Crystal, Space group, System, Functional, Remark, Result
Fm-3m NaCl(100) on I4/mmm Bi2O2Te(101), -, -, ML-r2SCAN+rVV10 with HSE06 band edges, -, valence band offset ΔEv (positive if lower in Bi2O2Te) -3.17 eV
K2TiAuF9, P63mc, -, ML-DFT (r2SCAN), without LO-TO splitting, ω_max(Γ) 685 cm^-1
rhombohedral Ge4As2Te7(0001) on top of orthorhombic Au2O3(010), -, -, ML-r2SCAN+rVV10 with HSE06 band edges, -, valence band offset ΔEv (positive if lower in Au2O3) 1.17 eV
"largely disordered Au3Al/a-ZrO2 gate stack, with 7 O/nm² at the interface", -, -, ML-DFT (r2SCAN), a learned potential made the glass; this method failed a lab check, effective metal work function 5.09 eV
a-(SrO)0.587(Al2O3)0.25(SiO2)0.163, -, -, ML-hybrid DFT (HSE06), a learned potential made the glass, estimated gap with tail states 4.83 eV
Li4P3, Cm, -, ML-DFT (r2SCAN), -, G-modulus 29.9 GPa
YMgScO4, Pnma, -, ML-DFT (r2SCAN), -, E_f -3.54 eV atom⁻¹
Ba(OH)Cl, P63mc, -, ML-DFT (r2SCAN), -, low-frequency dielectric constant 7.5
(111) BaYLaTe4 surface, P2/m, from the bulk band edges, ML-r2SCAN+rVV10, -, E_vac − E_VBM 4.93 eV
Zr5Te4 contact to N-terminated diamond(001), -, -, ML-DFT (r2SCAN), -, interface energy E_int 2.31 J m-2
a-SiO2/a-HfO2 (oxide layer: 75% Ti + 25% Ba), -, -, ML-DFT (r2SCAN), a learned potential made the glass; this method failed a lab check; the HfO2 is largely crystalline, threshold voltage shift ΔVth -0.495 V
Mn4Sb4SeS7, R3m, -, ML-hybrid DFT (HSE06), -, estimated Eg 0.63 eV
Bi3YSe6, P21/m, -, ML-hybrid DFT (HSE06), -, electronic dielectric constant 11.5
(110) Co2MnGa surface, P4/mmm, -, an ML model of the study of adsorption in HSE06+D4 (starting from r2SCAN's structures), -, HSE06-D4 adsorption energy of CO -2.40 eV
face-centered cubic Au(110) deposited on rhombohedral KErS2(10-14), -, -, ML-r2SCAN+rVV10 with HSE06 band edges, this method failed a lab check; 4f levels left out, Schottky barrier to the conduction band 1.13 eV
SiTeS, P21/c, -, ML-r2SCAN and r2SCAN+rVV10, -, low-frequency dielectric constant 6.9